junction between GaAs1−xSbx (x = 0.6875) and InxAl1−xP (x = 0.9375), pseudomorphic on InP(001) | ML-HSE06+SOC (remark: this method failed a lab check) | hole barrier from the first layer into the second: 1.03 eV
amorphous Ta41Ti34Ge18Nb7 oxide | ML-r2SCAN with HSE06's shift (remark: a learned potential made the glass; this method failed a lab check) | predicted Tauc gap: 4.35 eV
Cu2AgIn (Fm-3m) | ML-r2SCAN meta-GGA | energy of formation: 0.04 eV per atom
Ho6Mn23 (Fm-3m, no. 225), (331) facet | ML-r2SCAN meta-GGA | work function: 3.54 eV
a-Sc0.7Zr0.3ON0.43/Si interface | ML-r2SCAN with hybrid band edges (remark: a learned potential made the glass; this method failed a lab check) | electron barrier: 1.00 eV
ZrS3 monolayer/Ni (100) interface | ML-r2SCAN+rVV10 | unrelaxed work of separation: 3.82 J/m²
Sc3Mn12Al9Fe24Ge5 (R-3m, no. 166) | ML-r2SCAN meta-GGA | predicted band gap: 0.00 eV
amorphous As50Sn37Zn7La6 oxide | ML-r2SCAN meta-GGA (remark: a learned potential made the glass) | static dielectric constant: 11.7
ZrNi2 (Cmcm, no. 63) | ML-r2SCAN meta-GGA | energy of formation: -0.38 eV per atom
Co5Bi (C2/m, no. 12), (13-1) facet | ML-r2SCAN meta-GGA | work function: 4.29 eV
junction between KNbO3 and SrHfO3, pseudomorphic on Sr0.5Ca0.5HfO3(001) | an ML model of a dielectric-dependent hybrid+SOC (remark: this method failed a lab check) | hole barrier from the first layer into the second: 0.62 eV
R-3m NaErS2 (0001)/P6_3mc CdBr2 (0001) [4H polytype] heterojunction, lattice match 2 | ML-r2SCAN+rVV10 with HSE06 band edges (remark: 4f levels left out) | valence offset (film less substrate): 3.64 eV